Estimates, from a fitted model

ML-estimated resistivity ρ [μΩ cm]:
CeP$_{2}$Os$_{3}$, 120
tetragonal SmNd3Ge [P4mm, tetragonal], 150
Y$_{3}$Sn$_{13}$Ir$_{4}$, 80
Ti$_{2}$S$_{2}$P, 140
Fe0.9718Ru0.0512Sb, 230
NiO$_{0.1}$Si$_{0.9}$, 34
DyGaGe, 54
tetragonal Ga2Ni2TbC [I4/mmm, tetragonal], 47
CsNi$_{2}$Te$_{2}$, 170
LuFe2B2C, 90
Hf$_{2}$InIr [P6$_{3}$/mmc], 78
Ce$_{3.84}$Ba$_{0.16}$Co$_{2}$InGe$_{4}$, 150
NdAgMg$_{3}$, 36
GaCd$_{4}$Tm, 32
Ce$_{3}$InTi$_{0.0467}$C$_{0.8873}$N$_{0.025}$, 180
Ag$_{2}$C, 47
Ir$_{3}$In$_{4}$, 45
Au2Ni2HoC, 54
NdB$_{2}$Rh$_{2}$C [I4/mmm], 61
CoNb$_{4}$As$_{8}$, 240
NdB$_{2}$Co$_{3}$, 31
As2Pt3, 47
CNiSc, 64
Te$_{3}$W$_{5}$, 320